Estimated by a model fitted to DFT

Q: What does ML-predicted HSE06 give for C on Ga's site next to Y on Ga's site in hexagonal GaN?
A: The binding energy for C_Ga(+1) + Y_Ga(0) + e⁻ → C_Ga–Y_Ga(0) is 0.75 eV.

Task: estimate the ML-predicted HSE06 result for the N_O-Sn_Hf complex in monoclinic HfO2 in P21/c.
Answer: stabilization energy of the pair in N_O(-1) + Sn_Hf(-2) → N_O–Sn_Hf(-3) -0.6 eV

Q: What does ML-HSE06 give for a single Si atom replacing Al paired with the B_Al substitutional defect at nearest-neighbour distance in rhombohedral perovskite LaAlO3 (remark: shallow levels aren't counted)?
A: The E(+2/+1) − E_VBM is 0.4 eV.

Q: What does ML-estimated r2SCAN give for Cl_As bound to a nearest-neighbour As vacancy with charge +3 in zinc-blende AlAs?
A: The diffusion barrier is 2.39 eV.